# Machine-learning estimates

When Na(110) on ZrN(001) (rock salt structure) is calculated with ML-r2SCAN+rVV10 (remark: this method failed a lab check), the ideal work of separation (W<sub>sep</sub>) is 0.72 J/m^2.
We ran ML-r2SCAN+U and HSE06 on CaCo<sub>3</sub>V<sub>4</sub>O<sub>12</sub> (calcium cobalt vanadium oxide) (I-42m) and found that its static dielectric constant κ is 49.4.